Machine-learning estimates for materials that may not exist (not calculations)

an ML model of the study of adsorption in HSE06+D4 (starting from r2SCAN's structures) run on rhombohedral Ho2Th (R-3m), (10-11) surface plane finished: ΔE_ads(CO) at the HSE06-D4 level = -3.27 eV
ML-r2SCAN run on orthorhombic TaCoSi (Pnma) finished: ΔHf = -0.70 eV per atom